Rough figures, taken from calculations and perturbed at random.

For reference, the approximate HSE06 interfacial segregation energy (Si bulk reference) for F_i at the Ge/Si(110) heterointerface (1.59×10¹⁴ atoms/cm²) is 0.11 eV.
With exchange and correlation described by approximate r2SCAN, the segregation energy E_seg from the InP interior for Ge substituting for Ga or In at the In0.5Ga0.5As/InP(001) interface (1.43×10¹⁴ atoms/cm²) is -0.19 eV.
Entry for Be substituting for Al or Ga at the AlN/GaN(0001) interface (2.85×10¹⁴ atoms/cm²): approximate HSE06 segregation energy E_seg from the AlN interior = about -0.1 eV.
The approximate r2SCAN data give the segregation energy E_seg from the InP interior for Se substituting for As or P at the In0.5Ga0.5As/InP(001) interface (0.72×10¹⁴ atoms/cm²) as 0.00 eV.
With exchange and correlation described by approximate HSE06, the segregation energy E_seg from the GaN interior for Mg substituting for Al or Ga at the AlN/GaN(0001) interface (2.85×10¹⁴ atoms/cm²) is about -0.12 eV.
In this work, the segregation energy E_seg from the Si0.75Ge0.25 interior for substitutional Te on Ge or Si sites at the Si/Si0.75Ge0.25(001) heterointerface (0.83×10¹⁴ atoms/cm²) (remark: the alloy is an ordered stand-in) at the approximate r2SCAN level is 0.0 eV.
Entry for the Ge/Si0.25Ge0.75(001) heterojunction with an interfacial Ge or Si atom replaced by Tl (1.59×10¹⁴ atoms/cm²) (remark: the alloy is an ordered stand-in): approximate HSE06 segregation energy E_seg from the Si0.25Ge0.75 interior = 0.0 eV.
Approximate HSE06 | the chlorine interstitial at the interface between In0.5Al0.5As and the InP(001) substrate (1.43×10¹⁴ atoms/cm²) (remark: a nearly equal site gives another shift) | segregation energy E_seg from the In0.5Al0.5As interior | 0.06 eV
Approximate r2SCAN puts the segregation energy E_seg from the GaN interior for Bi in place of N at the interface of Al0.25Ga0.75N on GaN(0001) (0.95×10¹⁴ per cm²) at about 0.0 eV.
Property: segregation energy E_seg from the Si0.5Ge0.5 interior; system: the Si0.5Ge0.5/Si(111) heterostructure with an interfacial Ge or Si atom replaced by Se (1.95×10¹⁴ atoms/cm²) (remark: the alloy is an ordered stand-in); approximate HSE06 value: -0.06 eV.
Result for the Si0.75Ge0.25/Si(110) heterostructure with an interfacial Ge or Si atom replaced by B (0.6×10¹⁴ atoms/cm²) (remark: the alloy is an ordered stand-in), approximate r2SCAN level, interfacial segregation energy (Si bulk reference): -0.11 eV.
